# Neural-network predictions for real and hypothetical materials (not calculations)

## Na₂LaAlO₄ (space group P3₁21, #152)
ML-HSE results
magnetic moment: 0.000 μB per atom

## SnGa$_{2}$CuO$_{6}$ (space group Pnma)
ML-HSE results
magnetic moment: 0.000 μB per atom

## AlCeCaSiO$_{6}$ (space group R3)
ML-r²SCAN+U results
magnetic moment: 0.095 μB per atom

## NiGd$_{3}$ (space group Pnma)
ML-r²SCAN results
magnetic moment: 2.340 μB per atom

## Ge5As3O (space group P63/mcm)
ML-GGA-PBEsol results
magnetic moment: 0.000 μB per atom

## Bi$_{3}$GaGd$_{4}$O$_{15}$ (space group C2/c)
ML-r²SCAN+rVV10 results
magnetic moment: 0.000 μB per atom

## Re$_{4}$K$_{11}$S$_{24}$ (space group I4$_{1}$/a)
ML-r²SCAN results
magnetic moment: 0.007 μB per atom

## Sc$_{4}$Hf$_{6}$YN$_{9}$ (space group Fm$\bar{3}$m)
ML-r²SCAN+rVV10 results
magnetic moment: 0.000 μB per atom

## BaSn4 (space group R-3m)
ML-r²SCAN+rVV10 results
magnetic moment: 0.000 μB per atom

## FeCr$_{11}$B$_{8}$ (space group P2/m)
ML-r²SCAN results
magnetic moment: 0.001 μB per atom

## GdNpTe4 (space group P4mm)
ML-r²SCAN results
magnetic moment: 0.720 μB per atom

## MoZrO$_{4}$ (space group P2$_{1}$/c)
ML-r²SCAN+U results
magnetic moment: 0.004 μB per atom

## NbGd$_{2}$KO$_{6}$ (space group C2/m)
ML-r²SCAN results
magnetic moment: 0.000 μB per atom

## Nd$_{3}$Pb$_{3}$Ca$_{10}$ (space group P$\bar{6}$2m)
ML-r²SCAN+rVV10 results
remark: 4f moments left out
magnetic moment: 0.012 μB per atom

## Al$_{8}$Mo$_{3}$Zr (space group Pmc2$_{1}$)
ML-r²SCAN results
magnetic moment: 0.000 μB per atom

## SiGeIr2Se8 (space group Pmma)
ML-r²SCAN+rVV10 results
magnetic moment: 0.000 μB per atom

## KTaP2O7 (space group P21/c)
ML-r²SCAN+U results
magnetic moment: 0.014 μB per atom

## PtSi$_{3}$ (space group Cmce)
ML-r²SCAN results
magnetic moment: 0.000 μB per atom

## La7Ga2Ir (space group C2/m)
ML-r²SCAN results
magnetic moment: 0.020 μB per atom

## In$_{5}$Nb$_{6}$Ge$_{2}$Si$_{5}$ (space group Pmma)
ML-r²SCAN results
magnetic moment: 0.000 μB per atom

## Mn$_{2}$Co$_{3}$B$_{6}$Pt (space group P6/mmm)
ML-r²SCAN results
magnetic moment: 0.001 μB per atom

## Pt$_{5}$Cu$_{2}$CoNb (space group P2/m)
ML-r²SCAN results
magnetic moment: 0.041 μB per atom

## GaSiAsSe (space group C2/m)
ML-vdW-DF3-opt2 results
magnetic moment: 0.000 μB per atom

## Ca$_{3}$SeO$_{6}$ (space group R$\bar{3}$)
ML-r²SCAN results
magnetic moment: 0.000 μB per atom